Estimates for ideal, clean interfaces

According to ML-predicted r2SCAN+rVV10, MgAl2O4 (100)/ZnIn2Se4 (001) has an ideal work of separation of 1.07 J/m².

At the ML-predicted r2SCAN+rVV10 level, Sr (0001)/t-ZrO2 (100) (remark: this method failed a lab check: work of separation) shows an ideal work of separation of 1.3 J/m².

At the ML-predicted r2SCAN+rVV10 level, MnPt (001)/hexagonal CdS (10-10) (remark: this method failed a lab check: work of separation) shows an ideal work of separation of 1.26 J/m².

At the ML-predicted r2SCAN+rVV10 level, Ni (100)/Cu2HgGeS4 (103) (remark: this method failed a lab check: work of separation) shows an ideal work of separation of 2.6 J/m².